Rough figures, taken from calculations and perturbed at random

* polar orthorhombic HfO2 (Pca21), nearest-neighbor pair of a H interstitial and C substituting for O: approximate HSE06 complex binding energy for total charge +3 0.52 eV